Surrogate-model predictions

Crystal, Symmetry, Case, Theory, Remark, Result
silicon, -, Ni at an interstitial site with one Na atom in an interstitial position as its nearest neighbour, ML-estimated HSE06, -, binding energy (positive if they attract) (between neutral defects) 0.06 eV
bixbyite Sc2O3, -, Nb on Sc's site next to Y on Sc's site, estimated HSE06, -, binding energy (attraction positive) for Nb_Sc(0) + Y_Sc(0) → Nb_Sc–Y_Sc(0) 0.17 eV
zinc-blende AlAs, -, Sr_Al substitution beside P on the As site, surrogate HSE06, shallow levels aren't counted, +1/0 level relative to the VBM 0.31 eV
monoclinic ZrO2, -, interstitial Cr next to interstitial Ni, ML-predicted HSE06, shallow levels aren't counted, E(0/-1) − E_VBM 4.76 eV
α-quartz SiO2, -, B_Si-Cd_Si complex, estimated HSE06, shallow levels aren't counted, 0/-1 thermodynamic level (from VBM) 1.89 eV
zinc-blende SiGe, F-43m, "F substituting for Si next to substitutional S on the Si site, an ordered alloy", surrogate HSE06, shallow levels aren't counted, distance of the +1/0 level below the conduction band 0.33 eV
Si2N2O, Cmc21, Ga on Si's site next to S on N's site, surrogate HSE06, -, binding energy for all-neutral constituents 5.78 eV
β-Si3N4, -, Zr on Si's site next to interstitial H, ML-predicted HSE06, shallow levels aren't counted, ε(-1/-2) referenced to the valence band edge 5.16 eV
4H-SiC, -, Mg substituting for Si next to N replacing a Si atom, surrogate HSE06, shallow levels aren't counted, "0/-1 level, VBM-referenced 0.83 eV"
HfO2, Pca21, La on Hf's site next to Lu on Hf's site, ML-estimated HSE06, shallow levels aren't counted, +2/+1 thermodynamic level below the CBM 5.66 eV
rhombohedral LaAlO3, R-3c, Cl_O-Mg_Al pair, surrogate HSE06, shallow levels aren't counted, +3/+2 ionization level above the VBM 0.04 eV
θ-Al2O3, -, F_O substitutional defect with the Li_Al substitutional defect as its nearest neighbour, estimated HSE06, -, binding energy of the neutral pair 6.59 eV
fluorite CaF2, -, N atom occupying a F site next to Y at a Ca site, ML-HSE06, -, binding energy of the complex formed via N_F(+3) + Y_Ca(+1) → N_F–Y_Ca(+4) -1.45 eV
diamond-cubic Ge, -, "complex of a Na_Ge substitution and an extra, interstitial K atom", surrogate HSE06, shallow levels aren't counted, energy of the -1/-2 transition above the valence band top 0.45 eV
bixbyite Y2O3, -, Ti in place of one Y atom beside As substituting for Y, estimated HSE06, shallow levels aren't counted, ε(-3/-4) above the valence band maximum 5.53 eV
β-Ga2O3, C2/m, nearest-neighbor pair of Y at a Ga site and C replacing an O atom, estimated HSE06, -, binding energy (positive if they attract) (Fermi level at the conduction band's bottom) -0.6 eV